# Surrogate-model predictions for real and hypothetical materials

ML-r²SCAN+U and HSE06 gives MgSi10Mo8O33 [C2] an electronic permittivity of 3.40. ML-r²SCAN+rVV10 predicts that ZrSi2(001) with a NiAl(110) overlayer (remark: this method failed a lab check) has a work of separation of 2.68 J/m².